# Surrogate-model predictions for materials that may not exist (not calculations)

Hf$_5$ZnCuAu$_4$ (space group I$\bar{4}$2d) by ML-r2SCAN => E$_{form}$ -0.39 eV atom⁻¹